Estimates for ideal, clean interfaces

Within ML-estimated r2SCAN+rVV10, orthorhombic SrZrO3(010) deposited on BiOF(001) is found to have a work of separation per unit area of 0.87 J/m^2.
In(101) deposited on MnPt(110) was studied in ML-estimated r2SCAN+rVV10, where its work of separation per unit area equals 2.37 J/m^2.
Sn(110) deposited on BaCeO3(001) was studied in ML-estimated r2SCAN+rVV10 (remark: this method failed a lab check: work of separation), where its work of separation per unit area equals 0.94 J/m^2.
Within ML-estimated r2SCAN+rVV10, PtCoO2(01-12) deposited on BaBiO3(111) (remark: this method failed a lab check: work of separation) is found to have a work of separation per unit area of 1.35 J/m^2.
Ir2Si(100) deposited on Cu3Ge(001) was studied in ML-estimated r2SCAN+rVV10, where its work of separation per unit area equals 3.43 J/m^2.
TiSi2(010) (Cmcm) deposited on SnO2(100) was studied in ML-estimated r2SCAN+rVV10 (remark: this method failed a lab check: work of separation), where its work of separation per unit area equals 2.83 J/m^2.
Within ML-estimated r2SCAN+rVV10, InSe(0001) (P63/mmc) deposited on BaTe2(112) is found to have a work of separation per unit area of 0.31 J/m^2.
Gd2Ti2O7(110) deposited on Cs2TeCl6(110) was studied in ML-estimated r2SCAN+rVV10, where its work of separation per unit area equals 0.48 J/m^2.
PrB6(111) deposited on V3Ge(111) was studied in ML-estimated r2SCAN+rVV10, where its work of separation per unit area equals 3.21 J/m^2.
Within ML-estimated r2SCAN+rVV10, Fm-3m LaS(100) on P4/mmm FePt(001) is found to have a work of separation per unit area of 1.79 J/m^2.
Fm-3m Rh(100) on I4/mmm Cs2HgO2(001) was studied in ML-estimated r2SCAN+rVV10 (remark: this method failed a lab check: work of separation), where its work of separation per unit area equals 0.62 J/m^2.
P63/mmc Zr3Al3C5(0001) on I41/amd BaCu2O2(100) was studied in ML-estimated r2SCAN+rVV10 (remark: this method failed a lab check: work of separation), where its work of separation per unit area equals 2.41 J/m^2.